Au(111) on CeO2(110) (fluorite structure) by ML-r²SCAN+rVV10 (remark: this method failed a lab check) → W_sep 0.79 J m-2
Pd(111) on top of CrB-type NbB(111) by ML-r²SCAN+rVV10 (remark: this method failed a lab check) → W_sep 4.52 J m-2
Tl(0001) on Na2O(110) (antifluorite structure) by ML-r²SCAN+rVV10 (remark: this method failed a lab check) → W_sep 0.70 J m-2
Au(001) on top of Ti-terminated Mn5Si3-type Ti5Si3(10−11) by ML-r²SCAN+rVV10 (remark: this method failed a lab check) → W_sep 3.53 J m-2
Sn(100) on top of Fe2P-type Pd2Si(0001) by ML-r²SCAN+rVV10 (remark: this method failed a lab check) → W_sep 1.96 J m-2
W(110) on top of SrO-terminated cubic perovskite-type SrTiO3(001) by ML-r²SCAN+rVV10 (remark: this method failed a lab check) → W_sep 1.15 J m-2
Tl(0001) on top of CuAl2-type Mo2B(101) by ML-r²SCAN+rVV10 (remark: this method failed a lab check) → W_sep 2.12 J m-2
Os(0001) on top of CrB-type YSi(010) by ML-r²SCAN+rVV10 (remark: this method failed a lab check) → W_sep 3.11 J m-2
NiAl(110) on top of Sr-terminated cubic perovskite-type SrVO3(001) by ML-r²SCAN+rVV10 (remark: this method failed a lab check) → W_sep 1.11 J m-2
Pd(001) on TaSi2(10−11) (C40 structure) by ML-r²SCAN+rVV10 (remark: this method failed a lab check) → W_sep 4.53 J m-2
NiAl(110) on top of fluorite-type CeO2(110) by ML-r²SCAN+rVV10 (remark: this method failed a lab check) → W_sep 1.66 J m-2
Bi(0001) on top of ilmenite-type MgTiO3(0001) by ML-r²SCAN+rVV10 (remark: this method failed a lab check) → W_sep 0.39 J m-2
Au(111) on top of orthorhombic perovskite-type LaScO3(001) by ML-r²SCAN+rVV10 (remark: this method failed a lab check) → W_sep 0.90 J m-2
Au(111) on top of rock salt-type CaO(001) by ML-r²SCAN+rVV10 (remark: this method failed a lab check) → W_sep 0.82 J m-2
Ni(001) on top of C40-type TaSi2(11−21) by ML-r²SCAN+rVV10 (remark: this method failed a lab check) → W_sep 4.66 J m-2
Pt3Sn(111) on top of Ta-terminated CuAl2-type Ta2B(001) by ML-r²SCAN+rVV10 (remark: this method failed a lab check) → W_sep 4.91 J m-2
Os(0001) on top of B-terminated rhombohedral MoB2-type MoB2(0001) by ML-r²SCAN+rVV10 (remark: this method failed a lab check) → W_sep 4.51 J m-2
Li(110) on top of rock salt-type MgO(110) by ML-r²SCAN+rVV10 (remark: this method failed a lab check) → W_sep 1.83 J m-2
Cu(111) on top of ZrO2(001) (tetragonal zirconia type) by ML-r²SCAN+rVV10 (remark: this method failed a lab check) → W_sep 0.88 J m-2
CuZn(110) on top of rock salt-type SrO(110) by ML-r²SCAN+rVV10 (remark: this method failed a lab check) → W_sep 1.38 J m-2
Ti(0001) on top of B-type pentoxide-type Nb2O5(111) by ML-r²SCAN+rVV10 (remark: this method failed a lab check) → W_sep 3.93 J m-2
Cu3Au(111) on top of δ-MoN-type MoN(10−10) by ML-r²SCAN+rVV10 (remark: this method failed a lab check) → W_sep 2.08 J m-2
CoAl(110) on top of Ti-terminated Mn5Si3-type Ti5Si3(0001) by ML-r²SCAN+rVV10 (remark: this method failed a lab check) → W_sep 3.27 J m-2
AgMg(110) on top of B-terminated CuAl2-type W2B(001) by ML-r²SCAN+rVV10 (remark: this method failed a lab check) → W_sep 2.50 J m-2